A fitted model's guesses for materials that may not exist.

ML-r2SCAN gives KLaO$_{2}$ [No. 166] a clamped-ion polarisability of 7.8 Å³ per formula unit.
ML-HSE06 gives Ba$_{4}$GaSbO$_{8}$ [No. 65] a clamped-ion polarisability of 26.0 Å³ per formula unit.
ML-HSE06 predicts that InCu(SeO$_{4}$)(OH) [No. 11] has a clamped-ion polarisability of 12.0 Å³ per formula unit.
ML-r2SCAN and r2SCAN+rVV10 gives Li2SnBr6 [P42/mnm] a clamped-ion polarisability of 27.7 Å³ per formula unit.
ML-r2SCAN and PBEsol+U predicts that Al4O5 [P42/nmc] has a clamped-ion polarisability of 10.9 Å³ per formula unit.
ML-HSE06 predicts that YVO3 [Pnma] has a clamped-ion polarisability of 7.4 Å³ per formula unit.
ML-r2SCAN predicts that Cs2CrO4 [Pnma] has a clamped-ion polarisability of 13.4 Å³ per formula unit.
ML-HSE06 predicts that Li$_{5}$CrBr$_{8}$ [No. 65] has a clamped-ion polarisability of 34.5 Å³ per formula unit.
ML-r2SCAN+U+rVV10 and HSE06 predicts that NiFe2Cl6 [P21] has a clamped-ion polarisability of 20.3 Å³ per formula unit.
ML-r2SCAN and r2SCAN+rVV10 gives CaAs [No. 189] a clamped-ion polarisability of 10.4 Å³ per formula unit.
ML-r2SCAN+U and HSE06 predicts that Sr$_{3}$La$_{2}$VO$_{9}$ [No. 12] has a clamped-ion polarisability of 29.5 Å³ per formula unit.
ML-r2SCAN predicts that TaNbIn$_{2}$O$_{8}$ [No. 17] has a clamped-ion polarisability of 20.1 Å³ per formula unit.